AgBeCuPS4 (No. 82) | ML-HSE06+D3 | estimated energy gap: 2.57 eV